# ML estimates for known or invented materials

Within ML-DFT (r2SCAN), the (111) surface of HgCd2S3 in Fdd2, orthorhombic (from the bulk band edges) is found to have an ionization energy of 6.06 eV.
Sr5V3O13 in P63/m was studied in ML-r2SCAN+U, where its bulk modulus equals 70 GPa.